Machine-learning estimates, not calculations

formula; functional; remark; W_sep [J/m^2]
Ta2Se(001) on top of tetrairon nitride (100); ML-r²SCAN+rVV10; -; 1.7
palladium monogermanide (011) on top of bismuth selenide (0001); ML-r²SCAN+rVV10; this method failed a lab check: work of separation; 0.5
Ta3AlC2(0001) on top of sodium iodide (100); ML-r²SCAN+rVV10; this method failed a lab check: work of separation; 0.5
Ru2Si(100) on top of barium bromide (001); ML-r²SCAN+rVV10; this method failed a lab check: work of separation; 0.9